Neither calculated nor measured, every value below is a machine-learned model's estimate of what the named method would find. Some random noise has been added.

The ML-estimated HSE06 data give the binding energy (neutral pair relative to its separate neutral parts, positive if bound) for the nearest-neighbour configuration of an interstitial Na atom and the C interstitial in fluorite CeO2 as 1.8 eV.
Based on ML-estimated HSE06, the defect binding energy (pair and separate parts all uncharged, positive means bound) for the nearest-neighbour configuration of an extra Cu atom between lattice sites and P occupying one Cu site in Cu2O (Pn-3m) is estimated at about 1.3 eV.
The ML-estimated HSE06 functional places the binding energy (drop in energy from two distant neutral defects to one neutral pair) for one Co atom in an interstitial position and Mo occupying one Ga site in adjacent positions in the zinc-blende GaP lattice at 1.1 eV.
The ML-estimated HSE06 number for the binding energy (energy released when two neutral defects form a neutral pair) of Si3N4 (P63/m) with the Sn_Si substitutional defect sitting right next to a single N vacancy is 2.45 eV.
In this work, the binding energy (neutral pair relative to its separate neutral parts, positive if bound) for one Sr atom in place of a host Zn atom as a nearest neighbour of Br substituting for S in ZnS at the ML-estimated HSE06 level is 1.0 eV.
The ML-estimated HSE06 functional places the pairing energy (isolated neutral defects minus neutral pair, positive if bound) for a defect pair in monolayer MoSe2 with an extra C atom on the monolayer next to Sb at a site normally held by Se at 1.39 eV.
The table lists the ML-estimated HSE06 binding energy (separated minus paired, all defects neutral) for a single Nb interstitial immediately neighbouring the N_i defect in zinc-blende ZnS as about 5.2 eV.
With exchange and correlation described by ML-estimated HSE06, the neutral-pair binding energy (positive when the pair is more stable than its separate neutral parts) for LaAlO3 containing an extra H atom between lattice sites and the V_Al defect as nearest neighbours is about 5.4 eV.
In this work, the complex binding energy (sum of the two neutral formation energies minus that of the neutral pair) for Co at an interstitial site adjacent to a single vanadium interstitial in α-Al2O3 at the ML-estimated HSE06 level is 1.1 eV.
